- non-crystalline Ge77B14O9 (at.%, density 2.475 g/cm³): ML-r2SCAN meta-GGA (remark: a learned potential made the glass) zero-frequency dielectric constant 21.6
- non-crystalline In2O3-Ga2O3-ZnO (molar ratio 38.2:24.4:37.4): ML-r2SCAN meta-GGA (remark: a learned potential made the glass) zero-frequency dielectric constant 14.3
- non-crystalline SnO2-Ga2O3-In2O3 (molar ratio 68.4:23.7:7.9): ML-r2SCAN meta-GGA (remark: a learned potential made the glass) zero-frequency dielectric constant 13.9
- non-crystalline TiO2–ZrO2–MgO (43 mol% TiO2, 29 mol% ZrO2, 28 mol% MgO): ML-r2SCAN meta-GGA (remark: a learned potential made the glass) zero-frequency dielectric constant 22.3
- non-crystalline In2O3–HfO2–ZrO2 (37 mol% In2O3, 34.2 mol% HfO2, 28.8 mol% ZrO2): ML-r2SCAN meta-GGA (remark: a learned potential made the glass) zero-frequency dielectric constant 18.7
- non-crystalline H25N44Si31 (density 2.366 g/cm³): ML-r2SCAN meta-GGA (remark: a learned potential made the glass) zero-frequency dielectric constant 6.01
- non-crystalline La2O3–HfO2–SiO2 (27.4 mol% La2O3, 44.6 mol% HfO2, 28 mol% SiO2): ML-r2SCAN meta-GGA (remark: a learned potential made the glass) zero-frequency dielectric constant 17.8
- non-crystalline Zr0.51Y0.49O0.72N0.69: ML-r2SCAN meta-GGA (remark: a learned potential made the glass) zero-frequency dielectric constant 24.5
- non-crystalline Ge39Sb10Se51 (at.%): ML-r2SCAN meta-GGA (remark: a learned potential made the glass) zero-frequency dielectric constant 20.8
- non-crystalline Ta2O5–Y2O3 (94 mol% Ta2O5, 6 mol% Y2O3): ML-r2SCAN meta-GGA (remark: a learned potential made the glass) zero-frequency dielectric constant 19.1
- non-crystalline Al0.48Hf0.29Si0.16Zr0.07O0.81N0.63: ML-r2SCAN meta-GGA (remark: a learned potential made the glass) zero-frequency dielectric constant 14.1
- amorphous As26Ge22Sb13Te39: ML-r2SCAN meta-GGA (remark: a learned potential made the glass) zero-frequency dielectric constant 27.6
- amorphous K84B16 oxide: ML-r2SCAN meta-GGA (remark: a learned potential made the glass) zero-frequency dielectric constant 9.2
- non-crystalline HfO2–Sc2O3–ZrO2 (81.1 mol% HfO2, 14.3 mol% Sc2O3, 4.6 mol% ZrO2): ML-r2SCAN meta-GGA (remark: a learned potential made the glass) zero-frequency dielectric constant 19.8
- amorphous Si58As22Se20: ML-r2SCAN meta-GGA (remark: a learned potential made the glass) zero-frequency dielectric constant 11.4
- non-crystalline La2O3–SiO2 (63.9 mol% La2O3, 36.1 mol% SiO2): ML-r2SCAN meta-GGA (remark: a learned potential made the glass) zero-frequency dielectric constant 21.4
- amorphous Zn49W40Sb11 oxide: ML-r2SCAN meta-GGA (remark: a learned potential made the glass) zero-frequency dielectric constant 12.0
- amorphous Ge20In6Zr74: ML-r2SCAN meta-GGA (remark: a learned potential made the glass) zero-frequency dielectric constant 18.3
- non-crystalline La2O3–SrO–Ta2O5–HfO2 (37.2 mol% La2O3, 38 mol% SrO, 8.8 mol% Ta2O5, 16.1 mol% HfO2): ML-r2SCAN meta-GGA (remark: a learned potential made the glass) zero-frequency dielectric constant 21.2
- amorphous Hf67Mo33 oxide: ML-r2SCAN meta-GGA (remark: a learned potential made the glass) zero-frequency dielectric constant 16.8
- non-crystalline Al2O3–Y2O3–B2O3–HfO2 (43.1 mol% Al2O3, 28.4 mol% Y2O3, 11.9 mol% B2O3, 16.5 mol% HfO2): ML-r2SCAN meta-GGA (remark: a learned potential made the glass) zero-frequency dielectric constant 12.0
- non-crystalline Ge6Sb27Se56S11 (at.%): ML-r2SCAN meta-GGA (remark: a learned potential made the glass) zero-frequency dielectric constant 19.5
- amorphous Ga46Sn37W17 oxide: ML-r2SCAN meta-GGA (remark: a learned potential made the glass) zero-frequency dielectric constant 12.6
- non-crystalline In2O3–Nb2O5–GeO2 (56 mol% In2O3, 27.5 mol% Nb2O5, 16.5 mol% GeO2): ML-r2SCAN meta-GGA (remark: a learned potential made the glass) zero-frequency dielectric constant 17.8